Surrogate-model predictions

| Crystal | Space group | Case | Method | Remark | Result |
|---|---|---|---|---|---|
| HfZrO4 | Pc | nearest-neighbor pair of Y at a Hf site and substitutional W on the Zr sublattice, an ordered alloy | surrogate HSE06 | - | pair binding energy at total charge +1 0.49 eV |
| bixbyite In2O3 | Ia-3 | Br_O substitution paired with a Fe interstitial | estimated HSE06 | - | binding energy evaluated at the host's own trapped hole's level -1.71 eV |
| SiGe, ordered as zinc blende (the real alloy is random) | - | first-neighbour pair formed by B occupying one Ge site and a single Ga atom replacing Ge | ML-predicted HSE06 | - | binding energy (positive if they attract) (between neutral defects) -0.29 eV |
| HfO2 | Pca21 | interstitial H next to interstitial Hf | surrogate HSE06 | shallow levels aren't counted | -3/-4 thermodynamic level below the CBM 0.1 eV |